Predictions of a model fitted to DFT for possibly hypothetical materials (not first-principles results).

Compound	Space group	Case	Theory	Result
Fe6GeS2(001) surface	I4mm	-	ML-RPBE	ΔE_ads(OH) at the RPBE level 0.52 eV
aluminium	-	single arsenic impurity atom	ML-r2SCAN	solution energy relative to the elemental solute 0.78 eV